Estimates, from a fitted model

# ML-estimated band gap [eV]; ML-estimated heat of formation [eV/atom]; ML-estimated polycrystalline shear modulus [GPa]; ML-estimated highest phonon frequency [cm⁻¹]
BaGa₁.₉Al₀.₁SiS₆, 3.7 -1.31 23.0 562
Ca2MgSb2, 1.1 -0.98 24.5 258
SnCsAsS₅, 2.3 -0.62 10.6 432
CuIn₀.₈Al₀.₂S₂ (copper indium aluminum sulfide), 1.7 -0.69 27.5 424
Ho2GeO5 (space group P21/c), 5.5 -3.28 55 844
ZnSb2 (space group P21/c), 0.59 -0.13 24.1 207
La₂Ni₀.₉₆Mg₀.₀₄O₄ (lanthanum nickel magnesium oxide) (space group Cmce), 3.9 -3.04 66 707
Li5V6In5O25, 3.1 -2.29 41.3 910
K₁.₂Rb₀.₈GdI₆ (potassium rubidium gadolinium iodide) (space group P-3m1), 3.1 -1.54 5.3 160
PbW₀.₀₈Cr₀.₉₂O₄ (lead tungsten chromium oxide) (space group P2₁/c), 2.2 -1.63 19.6 919
Sc₀.₉₈Y₀.₀₂N₀.₈₇O₀.₁, 1.6 -2.25 151 545
Mo₀.₀₄W₀.₉₆S₂ (molybdenum tungsten sulfide), 2.1 -0.90 42.4 452
AgLa₃GeS₇, 2.6 -1.74 31.7 418
V₂CuSeO₈, 2.1 -1.72 29.6 1015
Na4Ga2Si4CdS14, 3.5 -1.05 13.8 575
In₂CoSe₄ (indium cobalt selenide), 1.3 -0.56 17.3 248
EuI₃O₉, 3.1 -1.02 22.5 830
Li₂Ta₂PtO₇ (lithium tantalum platinum oxide), 2.8 -2.49 68 821
Tl2Cd0.8Hg0.2SiSe4, 1.7 -0.50 12.1 424
CuPSe₄, 1.6 -0.15 11.4 445
Ba₁.₇₆₂Eu₀.₀₅H₂.₆₁₈Br, 2.6 -1.21 17.1 907
K₂TePb₈S₂Br₁₈, 2.4 -0.94 7.8 266
Sr₂SiTe₂S₂, 2.1 -1.51 17.9 503
Al₀.₉Ga₀.₁As₀.₅₅₉Bi₀.₄₄₁, 0.8 -0.32 31.8 379